Estimates for ideal, clean interfaces

| crystal | method | remark | result |
|---|---|---|---|
| Pm-3m VTc(110) deposited on Pm-3m TiRu(111) | ML-r²SCAN+rVV10 | - | work per unit area to separate the interface into two free surfaces 4.66 J m⁻² |
| Pm-3m VTc(111) deposited on I4/mcm CuAl2(101) | ML-r²SCAN+rVV10 | - | work per unit area to separate the interface into two free surfaces 4.45 J m⁻² |
| R-3 Mo3Te4(11-20) deposited on Fm-3m ZrC(100) | ML-r²SCAN+rVV10 | - | work per unit area to separate the interface into two free surfaces 0.84 J m⁻² |
| Pm-3n V3Sn(100) deposited on Pm-3m YbHg(110) | ML-r²SCAN+rVV10 | - | work per unit area to separate the interface into two free surfaces 2.23 J m⁻² |
| Pnma PdSi(011) deposited on Pm-3m BaNbO3(100) | ML-r²SCAN+rVV10 | - | work per unit area to separate the interface into two free surfaces 1.69 J m⁻² |
| P-31c Ti3O(0001) deposited on Pm-3m FeNi3(110) | ML-r²SCAN+rVV10 | - | work per unit area to separate the interface into two free surfaces 5.64 J m⁻² |
| I4/mcm Ir3Si(001) deposited on F-43m BeSe(100) | ML-r²SCAN+rVV10 | this method failed a lab check: work of separation | work per unit area to separate the interface into two free surfaces 2.26 J m⁻² |
| P63/mmc Mg(0001) deposited on F-43m AlAs(111)A | ML-r²SCAN+rVV10 | this method failed a lab check: work of separation | work per unit area to separate the interface into two free surfaces 1.02 J m⁻² |
| Pm-3m RuAl(110) on Pm-3m HoRh(111) | ML-r²SCAN+rVV10 | - | work per unit area to separate the interface into two free surfaces 3.5 J m⁻² |
| Cmcm YGe(001) on P63/mmc Re(10-10) | ML-r²SCAN+rVV10 | - | work per unit area to separate the interface into two free surfaces 3.05 J m⁻² |
| Ce(001)/lithium metasilicate-type Li2SiO3(100) interface | ML-r²SCAN+rVV10 | this method failed a lab check: a work of adhesion's change between two substrates | reversible work per unit area to separate the interface into two free surfaces 0.85 J m⁻² |
| R3m NiS(10-11) on I41/amd Mo2N(001) | ML-r²SCAN+rVV10 | - | work per unit area to separate the interface into two free surfaces 2.34 J m⁻² |
| Fm-3m TiC(100) deposited on Pbcn Rh2S3(100) | ML-r²SCAN+rVV10 | this method failed a lab check: work of separation | work per unit area to separate the interface into two free surfaces 1.67 J m⁻² |
| Fd-3m PrPt2(100) deposited on R-3 La4Ti3O12(10-14) | ML-r²SCAN+rVV10 | this method failed a lab check: work of separation | work per unit area to separate the interface into two free surfaces 2.29 J m⁻² |
| Im-3m K(111) deposited on Fm-3m Mg2Ge(111) | ML-r²SCAN+rVV10 | this method failed a lab check: work of separation | work per unit area to separate the interface into two free surfaces 0.46 J m⁻² |
| P63/mmc ScAl3C3(10-12) on P63/mmc MoSe2(0001) | ML-r²SCAN+rVV10 | - | work per unit area to separate the interface into two free surfaces 0.85 J m⁻² |